Surrogate-model predictions

Q: What does ML-estimated r2SCAN+rVV10 give for a tetragonal MoSi2 (110)/rhombohedral Ni3S2 (01-12) junction?
A: The ideal work of separation is 3.23 J m-2.

Task: estimate the ML-estimated r2SCAN+rVV10 result for a hexagonal Zr5Ge3 (0001)/fcc Pd (110) junction.
Answer: ideal work of separation 5.19 J m-2

Q: What does ML-estimated r2SCAN+rVV10 give for an orthorhombic Nb2B3 (010)/cubic RbHgF3 (110) junction (remark: this method failed a lab check: work of separation)?
A: The ideal work of separation is 3.13 J m-2.

Q: What does ML-estimated r2SCAN+rVV10 give for an orthorhombic Na2S5 (001)/trigonal Ho2O2Se (01-11) junction?
A: The ideal work of separation is 0.5 J m-2.

Task: estimate the ML-estimated r2SCAN+rVV10 result for P2/c ScTaO4(010) on Fm-3m PbF2(111).
Answer: ideal work of separation 0.93 J m-2

Q: What does ML-estimated r2SCAN+rVV10 give for a tetragonal Ti4O5 (001)/cubic TiW (110) [bcc (110)] junction?
A: The ideal work of separation is 3.15 J m-2.

Task: estimate the ML-estimated r2SCAN+rVV10 result for a cubic BaZrO3 (110)/tetragonal Cu2ZnSiTe4 (110) junction.
Answer: ideal work of separation 0.82 J m-2

Task: estimate the ML-estimated r2SCAN+rVV10 result for Pnma PtSi(101) on P-421m BaSe3(101) (remark: this method failed a lab check: work of separation).
Answer: ideal work of separation 1.17 J m-2

Task: estimate the ML-estimated r2SCAN+rVV10 result for P6/mmm YGa2(11-20) on P63/mmc Co(10-10).
Answer: ideal work of separation 3.21 J m-2

Task: estimate the ML-estimated r2SCAN+rVV10 result for an orthorhombic YCuS2 (100)/tetragonal BiOCl (001) junction.
Answer: ideal work of separation 0.41 J m-2

Task: estimate the ML-estimated r2SCAN+rVV10 result for a rhombohedral B (01-12)/rhombohedral BaSiF6 (10-10) junction.
Answer: ideal work of separation 0.66 J m-2

Q: What does ML-estimated r2SCAN+rVV10 give for a hexagonal Ti (0001)/L12 ThRh3 (111) junction?
A: The ideal work of separation is 4.98 J m-2.

Q: What does ML-estimated r2SCAN+rVV10 give for a bcc Nb (100)/marcasite-type NiSb2 (101) junction?
A: The ideal work of separation is 2.89 J m-2.

Task: estimate the ML-estimated r2SCAN+rVV10 result for I41md NbAs(101) on P-6m2 WC(10-11).
Answer: ideal work of separation 3.7 J m-2

Q: What does ML-estimated r2SCAN+rVV10 give for the V (110)/N-terminated ε-TaN-structured TaN (11−21) interface (remark: this method has passed no lab check, and failed one on pairs that react)?
A: The ideal work of separation is 4.8 J m-2.

Q: What does ML-estimated r2SCAN+rVV10 give for a hexagonal Zr (0001)/cubic Nb3Ge (110) junction?
A: The ideal work of separation is 3.88 J m-2.